Estimated by a model fitted to DFT

Formula; Case; Functional; Pair binding energy at total charge +1 [eV]
baddeleyite-type HfO2; nearest-neighbor pair of an iron interstitial and a vacancy on the hafnium site; estimated HSE06; 4.49